Estimates for ideal, clean interfaces

## hexagonal Tm(10-10)/cubic MgS(100) interface
ML-predicted r2SCAN+rVV10 results
remark: this method failed a lab check: work of separation
work of separation: 1.26 J/m2

## orthorhombic YScO3(100)/monoclinic LaTaO4(100) interface
ML-predicted r2SCAN+rVV10 results
work of separation: 1.54 J/m2

## orthorhombic Ag3Sn(021)/TaN(10-11) [P-6m2] interface
ML-predicted r2SCAN+rVV10 results
work of separation: 2.72 J/m2

## hexagonal Mo2GaC(0001)/tetragonal NbRu(110) interface
ML-predicted r2SCAN+rVV10 results
work of separation: 5.62 J/m2

## orthorhombic TiGe2(111)/tetragonal Gd2BiO2(001) interface
ML-predicted r2SCAN+rVV10 results
work of separation: 2.15 J/m2

## hexagonal Y5Ge3(10-10)/cubic LiTl(100) interface
ML-predicted r2SCAN+rVV10 results
work of separation: 1.89 J/m2

## hexagonal Sc5Si3(10-10)/monoclinic Ba2Bi2O5(100) interface
ML-predicted r2SCAN+rVV10 results
remark: this method failed a lab check: work of separation
work of separation: 2.31 J/m2

## cubic GaAs(110)/tetragonal BiOCl(001) interface
ML-predicted r2SCAN+rVV10 results
work of separation: 0.25 J/m2

## Cmc21 BaZnF4(010) on Pnma CaZrO3(010)
ML-predicted r2SCAN+rVV10 results
work of separation: 0.83 J/m2

## Pnma Ir3Si4(100) on Cmc21 SrBi2Ta2O9(100)
ML-predicted r2SCAN+rVV10 results
remark: this method failed a lab check: work of separation
work of separation: 2.25 J/m2

## P6/mmm ZrB2(11-20) on Immm Sr2PdO3(001)
ML-predicted r2SCAN+rVV10 results
remark: this method failed a lab check: work of separation
work of separation: 1.97 J/m2

## cubic Pd(110)/cubic RuSi(100) interface
ML-predicted r2SCAN+rVV10 results
remark: this method failed a lab check: work of separation
work of separation: 3.71 J/m2

## orthorhombic NiSb2(010)/tetragonal K2HgO2(110) interface
ML-predicted r2SCAN+rVV10 results
remark: this method failed a lab check: work of separation
work of separation: 0.48 J/m2

## cubic PrMg(100)/cubic NaH(100) interface
ML-predicted r2SCAN+rVV10 results
remark: this method failed a lab check: work of separation
work of separation: 0.47 J/m2

## cubic Au(100)/orthorhombic Ge2ON2(100) interface
ML-predicted r2SCAN+rVV10 results
remark: this method failed a lab check: work of separation
work of separation: 1.88 J/m2

## Ir(111) on SrMoO4(112) (scheelite structure)
ML-predicted r2SCAN+rVV10 results
remark: this method failed a lab check: a work of adhesion's change between two substrates
work of separation: 0.82 J/m2